Properties predicted by machine learning for real and hypothetical materials (not calculations).

| Compound | Functional | Remark | Young's modulus [GPa] |
|---|---|---|---|
| amorphous Zn–Pb–Sn–In–O (22 at.% Zn, 10.8 at.% Pb, 8.1 at.% Sn, 4 at.% In and 55.1 at.% O) | ML-r2SCAN+rVV10 | a learned potential made the glass | 68 |
| amorphous Y42Si34N24 oxide | ML-r2SCAN+rVV10 | a learned potential made the glass | 89 |
| amorphous TaS (atomic ratio Ta:S = 41:59) | ML-r2SCAN+rVV10 | a learned potential made the glass | 85 |
| amorphous Hf–Ge–Ca–O (19.5 at.% Hf, 12 at.% Ge, 2.7 at.% Ca and 65.8 at.% O) | ML-r2SCAN+rVV10 | a learned potential made the glass | 110 |